Machine-learning estimates, not calculations

| Crystal | Space group | Case | Theory | Remark | Transition level ε(2+/+) measured from the VBM [eV] |
|---|---|---|---|---|---|
| rhombohedral LaAlO3 | R-3c | Cd on Al's site next to Sc on Al's site | ML-hybrid DFT (HSE06) | shallow levels aren't counted | 0.16 |